# Learned estimates of DFT results for possibly hypothetical materials (not first-principles results)

We ran ML-r2SCAN with HSE06 band edges on WC on top of Si (001) (remark: this method failed a lab check) and found that its n-type barrier height is 0.48 eV.
We ran ML-r2SCAN with HSE06 band edges on ZrMo2 on SiGe(001) (remark: this method failed a lab check) and found that its n-type barrier height is 0.47 eV.
We ran ML-r2SCAN with HSE06 band edges on NiB on AlGaSb2(001) (remark: this method failed a lab check) and found that its n-type barrier height is 0.45 eV.
When ErS on 4H-SiC(0001) is calculated with ML-r2SCAN with HSE06 band edges (remark: this method failed a lab check; 4f levels left out), the n-type barrier height is 1.43 eV.
We ran ML-r2SCAN with HSE06 band edges on Y5Ge3 on top of SiGe (110) (remark: this method failed a lab check) and found that its n-type barrier height is 0.53 eV.
When V2Ga5 on top of SiGe (001) is calculated with ML-r2SCAN with HSE06 band edges (remark: this method failed a lab check), the n-type barrier height is 0.69 eV.
We ran ML-r2SCAN with HSE06 band edges on YTe on top of AlN (000-1) (remark: this method failed a lab check) and found that its n-type barrier height is 2.09 eV.
We ran ML-r2SCAN with HSE06 band edges on Ti2Pd3 on top of diamond (001) (remark: this method failed a lab check) and found that its n-type barrier height is 3.93 eV.
When Hf5Ge3 on top of ZnO (000-1) is calculated with ML-r2SCAN with HSE06 band edges (remark: this method failed a lab check), the n-type barrier height is 0.10 eV.
When LaSi2 on top of H-terminated diamond (001) is calculated with ML-r2SCAN with HSE06 band edges (remark: this method failed a lab check), the n-type barrier height is 3.44 eV.
When V3Pd on BAs(001) is calculated with ML-r2SCAN with HSE06 band edges (remark: this method failed a lab check), the n-type barrier height is 1.12 eV.
We ran ML-r2SCAN with HSE06 band edges on MoIr on top of AlGaAs2 (001) (remark: this method failed a lab check) and found that its n-type barrier height is 0.91 eV.
When Nb2AlC on Ge(111) is calculated with ML-r2SCAN with HSE06 band edges (remark: this method failed a lab check), the n-type barrier height is 0.48 eV.
We ran ML-r2SCAN with HSE06 band edges on ZrPt3 on top of c-BN (001) (remark: this method failed a lab check) and found that its n-type barrier height is 3.56 eV.
We ran ML-r2SCAN with HSE06 band edges on Y5Si3 on top of 6H-SiC (000-1) (remark: this method failed a lab check) and found that its n-type barrier height is 1.73 eV.
We ran ML-r2SCAN with HSE06 band edges on RuGa on top of Si (110), with Zn segregation (remark: this method failed a lab check) and found that its n-type barrier height is 0.65 eV.
When TaSi2 on top of GaN (10-10) is calculated with ML-r2SCAN with HSE06 band edges (remark: this method failed a lab check), the n-type barrier height is 0.63 eV.
We ran ML-r2SCAN with HSE06 band edges on Ca on top of GaN (10-10) (remark: this method failed a lab check) and found that its n-type barrier height is 1.10 eV.
We ran ML-r2SCAN with HSE06 band edges on TaCr2 on Si(001), with segregated Ca (remark: this method failed a lab check) and found that its n-type barrier height is 0.34 eV.
We ran ML-r2SCAN with HSE06 band edges on ErBi on top of AlN (0001) (remark: this method failed a lab check; 4f levels left out) and found that its n-type barrier height is 2.27 eV.
We ran ML-r2SCAN with HSE06 band edges on ScCo on top of 4H-SiC (0001) (remark: this method failed a lab check) and found that its n-type barrier height is 1.26 eV.
When Au3Zn on diamond(001) is calculated with ML-r2SCAN with HSE06 band edges (remark: this method failed a lab check), the n-type barrier height is 4.52 eV.
We ran ML-r2SCAN with HSE06 band edges on YPd3 on top of c-BN (110) (remark: this method failed a lab check) and found that its n-type barrier height is 2.48 eV.
When PtAl2 on Ge(111) is calculated with ML-r2SCAN with HSE06 band edges (remark: this method failed a lab check), the n-type barrier height is 0.69 eV.
When ScNi on β-Ga2O3(100) is calculated with ML-r2SCAN with HSE06 band edges (remark: this method failed a lab check), the n-type barrier height is -0.02 eV.
We ran ML-r2SCAN with HSE06 band edges on Ni4B3 on top of Ge (110) (remark: this method failed a lab check) and found that its n-type barrier height is 0.50 eV.
We ran ML-r2SCAN with HSE06 band edges on YPd3 on top of Si (111), with Be segregation (remark: this method failed a lab check) and found that its n-type barrier height is 0.63 eV.
When Mo2C on top of InGaAs2 (001) is calculated with ML-r2SCAN with HSE06 band edges (remark: this method failed a lab check), the n-type barrier height is -0.11 eV.
When ScAs on top of ZnO (10-10) is calculated with ML-r2SCAN with HSE06 band edges (remark: this method failed a lab check), the n-type barrier height is -0.16 eV.
When CrSi on top of Si (001), with Hf segregation is calculated with ML-r2SCAN with HSE06 band edges (remark: this method failed a lab check), the n-type barrier height is 0.47 eV.
We ran ML-r2SCAN with HSE06 band edges on TiTe on top of AlN (000-1) (remark: this method failed a lab check) and found that its n-type barrier height is 1.80 eV.
When TiAl3 on top of AlGaAs2 (110) is calculated with ML-r2SCAN with HSE06 band edges (remark: this method failed a lab check), the n-type barrier height is 0.72 eV.